Machine-learned estimates follow: all values approximate what the named method would give, and none is a calculation or measurement. Some random noise has been added.

If ML-predicted HSE06 hybrid DFT is used for a Pd–Ta defect pair (Pd_Si–Ta_i) in zinc-blende SiGe (alloy with ordered site occupancy), the resulting binding energy Eb for neutral defects (energy cost of separating the pair) is 2.1 eV.
Note on B on a host lattice site at the junction of amorphous Zr<sub>0.9</sub>Al<sub>0.1</sub>O<sub>1.95</sub> and Si(001) (remark: an idealized interface; a learned potential made the glass): solute segregation energy (energy with the dopant at its preferred interface site less that with it in the semiconductor) with ML-predicted r2SCAN meta-GGA is -0.44 eV.
ML-predicted HSE06 hybrid DFT binding energy (positive if they attract) (between neutral defects) for the niobium–bismuth complex (Nb_{In}–Bi_{Ga}) in InGaZnO4 (P2/m, alloy with ordered site occupancy): 1.3 eV.
For the segregation energy (dopant energy at the best interface site minus that inside the semiconductor) for Hf<sub>2</sub>Ga<sub>3</sub> on Si(110) with the Se_Si substitutional defect at the interface (remark: an idealized interface), the ML-predicted r2SCAN meta-GGA value is -3.2 eV.
The pair binding energy (neutral defects, positive means attraction) for the Nb_Sr–Sn_Ti center in tetragonal O₃SrTi (I4/mcm), according to ML-predicted HSE06 hybrid DFT, is 0.4 eV.
ML-predicted HSE06 hybrid DFT | Cd on Si's site next to interstitial W in 4H-SiC (P63mc) | pair binding energy for neutral defects (positive means attraction) | 3.9 eV
Going by ML-predicted r2SCAN meta-GGA, the relaxed adhesion energy (work per area to split the interface, minimized over which surface keeps the impurity) for quartz-structured SiO<sub>2</sub>(0001) coated with Co(0001), with F at 3.2 atoms per nm² at the boundary (remark: not checked against measurements) should be 0.1 J m⁻².
Entry for La on C's site next to P on C's site in C (Fd-3m): ML-predicted HSE06 hybrid DFT E_bind for neutral defects (energy released on pairing) = 1.7 eV.
